Q: What does ML-HSE06 hybrid DFT give for Sr2PN3 (Cmcm)?
A: The estimated bandgap energy is 2.93 eV.